{"formula": "BaCN2 (barium carbodiimide)", "sg": "Pnma, #62", "xc": "ML-r²SCAN", "mean κ_lat at room temperature with no phonon–isotope scattering (r2SCAN phonon BTE) [W/mK]": 2.79}
{"formula": "CaLa2RuO6", "sg": "P21/c", "case": "at 300 K", "xc": "ML-r²SCAN", "lattice contribution to thermal conductivity in the isotopically pure limit [W/mK]": 3.19}
{"formula": "Mg5BaSb4", "sg": "P-3m1, #164", "case": "300 K", "xc": "ML-r2SCAN+rVV10", "lattice contribution to thermal conductivity in the isotopically pure limit [W/mK]": 1.31}
{"formula": "Al8Ba8Te17S12", "sg": "Cmme, #67", "case": "300 K", "xc": "ML-r2SCAN+rVV10", "lattice contribution to thermal conductivity in the isotopically pure limit [W/mK]": 0.68}
{"formula": "ReBaF6", "sg": "R-3m, #166", "case": "300 K", "xc": "ML-r²SCAN", "lattice contribution to thermal conductivity in the isotopically pure limit [W/mK]": 1.62}
{"formula": "Sr2TiGa8Ni2O18", "sg": "I4/mcm", "xc": "ML-r²SCAN", "mean κ_lat at room temperature with no phonon–isotope scattering (r2SCAN phonon BTE) [W/mK]": 2.11}
{"formula": "Cd21Si9BNO39", "sg": "P4/nmm, #129", "case": "300 K", "xc": "ML-r²SCAN", "lattice contribution to thermal conductivity in the isotopically pure limit [W/mK]": 1.86}
{"formula": "Yb3K2B3SeO12", "sg": "P2_12_12_1, #19", "xc": "ML-r²SCAN", "mean κ_lat at room temperature with no phonon–isotope scattering (r2SCAN phonon BTE) [W/mK]": 1.30}
{"formula": "CuAlO2", "sg": "P63/mmc", "case": "temperature: 300", "xc": "ML-r²SCAN", "mean κ_lat at room temperature with no phonon–isotope scattering (r2SCAN phonon BTE) [W/mK]": 65}
{"formula": "Hg6Zn2Be4S9O3", "sg": "R-3m, #166", "xc": "ML-r2SCAN+rVV10", "mean κ_lat at room temperature with no phonon–isotope scattering (r2SCAN phonon BTE) [W/mK]": 1.09}
{"formula": "ordered In0.5Ga0.5Sb", "sg": "P-4m2, #115", "case": "300 K", "xc": "ML-r2SCAN+rVV10", "lattice contribution to thermal conductivity in the isotopically pure limit [W/mK]": 14.4}
{"formula": "PrCuSe2", "sg": "P21/c", "xc": "ML-r2SCAN+rVV10", "mean κ_lat at room temperature with no phonon–isotope scattering (r2SCAN phonon BTE) [W/mK]": 1.35}
{"formula": "HgGeO4", "sg": "P321, #150", "case": "300 K", "xc": "ML-r²SCAN", "lattice contribution to thermal conductivity in the isotopically pure limit [W/mK]": 3.6}
{"formula": "LaScB2N4", "sg": "R-3m", "case": "temperature: 300", "xc": "ML-r²SCAN", "mean κ_lat at room temperature with no phonon–isotope scattering (r2SCAN phonon BTE) [W/mK]": 8.5}
{"formula": "PrSBr", "sg": "P4/nmm, #129", "case": "300 K", "xc": "ML-r2SCAN+rVV10", "lattice contribution to thermal conductivity in the isotopically pure limit [W/mK]": 3.21}
{"formula": "MgPtO3", "sg": "P-4", "case": "at 300 K", "xc": "ML-r2SCAN+rVV10", "lattice contribution to thermal conductivity in the isotopically pure limit [W/mK]": 27.2}